# Predictions of a model fitted to DFT for possibly hypothetical materials (not simulated directly)

HfMo2S6 [P42/m] was studied in ML-r²SCAN, where its static k value equals 14.9.
N2O14S3 [Pc] was studied in ML-r2SCAN and r2SCAN+rVV10, where its static k value equals 4.93.
O11P4Sr [P21/c] was studied in ML-r²SCAN, where its static k value equals 5.64.
Gd3O6Pr [P21/m] was studied in ML-r²SCAN, where its static k value equals 19.0.
AgLaSnTe3 [P21/m] was studied in ML-r2SCAN and r2SCAN+rVV10, where its static k value equals 31.2.
H12Li3Mg3Re [Cmc21] was studied in ML-r²SCAN, where its static k value equals 13.1.
Within ML-r²SCAN, HfN2O7 [R-3] is found to have a static k value of 6.6.
BaCu2S4Ti [I222] was studied in ML-r2SCAN and r2SCAN+rVV10, where its static k value equals 13.5.
MgSiAsP [Cc] was studied in ML-r2SCANh, where its static k value equals 10.1.
Within ML-PBE0, HgMgS10Te4 [P-1] is found to have a static k value of 26.1.
Within ML-r²SCAN, CaO4S [P-6] is found to have a static k value of 7.5.
Within ML-r2SCANh, O6Sc2W [P321] is found to have a static k value of 28.1.
Within ML-r2SCAN and r2SCAN+rVV10, NdP2S7Tl [P21/c] is found to have a static k value of 11.9.
CaSiN2 [Pna21] was studied in ML-r²SCAN, where its static k value equals 12.1.
Within ML-r²SCAN, Ho2O2Se [P-3m1] is found to have a static k value of 13.1.
Within ML-HSE, GdTiO3Cl [C2/m] is found to have a static k value of 22.0.